Estimates, from a fitted model

Table. ML-estimated low-frequency dielectric constant.
CsBiS3O8 15.4
Re2Gd4O13 (rhenium gadolinium oxide) 19.0
NaH3S2O6 5.6
SrSnFe intermetallic 20.9
MnBi2PdO6 31.0
Ag2Mg2O12Se3 7.7
Sc0.92Tl0.08N 43.7
CdPb2O2Br2 19.8
SmInS3 20.7
P-31c HoMnTeO6 13.3
Ba2Li2TeS3.9Se0.1O2 11.7
Ba2Nb2O7 (barium niobium oxide) 52
CsNd2NbO6 (cesium neodymium niobium oxide) 24.4
YbAgTa2O7 (ytterbium silver tantalum oxide) 32.1
K3Ta2Se11 (potassium tantalum selenide) 11.0
SrHf0.6Ti0.4O3 (strontium hafnium titanium oxide) 55
K6GeO4(SeO4) 7.0
SrSn(SiO3)3 7.3
Ba4P2H8O13 9.1
Cs2Na2GeO4 9.2
Ca2MgTi2O7 (calcium magnesium titanium oxide) 73
Li2ZrCdIrO6 18.9
Ga1.27Fe1.73O4 (gallium iron oxide) 15.1
Al0.86B0.14N 9.6